Surrogate-model predictions

## P2₁/c Pb₂O₃(100) on a F4̄3m InSb(110) substrate
ML-predicted r2SCAN+rVV10 results
work of separation: 0.64 J/m²

## La(001) bonded to diamond-structured C(001)
ML-predicted r2SCAN+rVV10 results
remark: this method failed its lab check
work of separation: 3 J/m²

## P2/c MgWO4(010) on Fm-3m Rb2O(100)
ML-predicted r2SCAN+rVV10 results
work of separation: 0.41 J/m²

## P4₂/mnm MoO₂(100) on a R3̄m Sr₃V₂O₈(0001) substrate
ML-predicted r2SCAN+rVV10 results
remark: this method failed a lab check: work of separation
work of separation: 0.75 J/m²

## NiAl(110) bonded to Ta₂B(101)
ML-predicted r2SCAN+rVV10 results
remark: this method has passed no lab check, and failed one on pairs that react
work of separation: 3.89 J/m²

## I4/mmm TiH2(101) on P212121 Ag2GeO3(010)
ML-predicted r2SCAN+rVV10 results
remark: this method failed a lab check: work of separation
work of separation: 1.86 J/m²

## Pmn2₁ WTe₂(001) on a P6₃/mmc Zr(101̄0) substrate
ML-predicted r2SCAN+rVV10 results
work of separation: 1.67 J/m²

## Cmcm TaB(111) on a Pnma SrH₂(100) substrate
ML-predicted r2SCAN+rVV10 results
remark: this method failed a lab check: work of separation
work of separation: 1.91 J/m²

## I4/mmm Ba₂PbO₄(001) on an I4̄2d AgInTe₂(001) substrate
ML-predicted r2SCAN+rVV10 results
work of separation: 0.52 J/m²

## P6/mmm YGa₂(0001) on a P6₃/mmc SrIn₂P₂(0001) substrate
ML-predicted r2SCAN+rVV10 results
remark: this method failed a lab check: work of separation
work of separation: 3.03 J/m²

## P6₃/mmc Cd(101̄1) on an I4/mmm In(001) substrate
ML-predicted r2SCAN+rVV10 results
work of separation: 1.04 J/m²

## P63/mmc Mg(0001) on P-6m2 ZrTe(10-10)
ML-predicted r2SCAN+rVV10 results
work of separation: 0.66 J/m²

## Imma BaAg₂(011) on an Ima2 Sr₂In₂O₅(100) substrate
ML-predicted r2SCAN+rVV10 results
remark: this method failed a lab check: work of separation
work of separation: 2.48 J/m²

## P3̄m1 Ta₂C(0001) on an I4/mmm ZrAl₃(001) substrate
ML-predicted r2SCAN+rVV10 results
work of separation: 4.3 J/m²

## Pbam Y4C5(100) on Fm-3m Ni(100)
ML-predicted r2SCAN+rVV10 results
work of separation: 2.3 J/m²

## P3̄m1 SiTe₂(0001) on a Fm3̄m Rh(100) substrate
ML-predicted r2SCAN+rVV10 results
work of separation: 2.7 J/m²

## P6₃/mcm Hf₅Ge₃(101̄0) on a Pnma SrNbO₃(010) substrate
ML-predicted r2SCAN+rVV10 results
work of separation: 2.98 J/m²

## Cmcm TiSi₂(021) on a Fm3̄m HoN(100) substrate
ML-predicted r2SCAN+rVV10 results
remark: this method failed a lab check: work of separation
work of separation: 1.76 J/m²

## Pnnm CuSe2(001) on Pbcn V2C(010)
ML-predicted r2SCAN+rVV10 results
work of separation: 3.02 J/m²

## P6₃/mmc Pt₂B(101̄0) on a R3̄m RbErO₂(0001) substrate
ML-predicted r2SCAN+rVV10 results
remark: this method failed a lab check: work of separation
work of separation: 0.56 J/m²

## P3̄m1 Ce₂N₂Se(011̄1) on a P4mm BaTiO₃(100) substrate
ML-predicted r2SCAN+rVV10 results
work of separation: 1.7 J/m²

## Pm-3m TiRu(100) on Cmcm Zr3AlN(021)
ML-predicted r2SCAN+rVV10 results
work of separation: 5.35 J/m²

## I4/mcm Cr₅B₃(112) on a Pmn2₁ Cu₃PSe₄(010) substrate
ML-predicted r2SCAN+rVV10 results
remark: this method failed a lab check: work of separation
work of separation: 3.04 J/m²

## I-42d AgAlSe2(101) on Fd-3m ZnFe2O4(100)
ML-predicted r2SCAN+rVV10 results
work of separation: 1.87 J/m²